# Surrogate-model predictions for known or invented materials (not simulated directly)

Ga3AgBa2 in Fmmm, #69 by ML-r²SCAN => volume 29.4 A^3/atom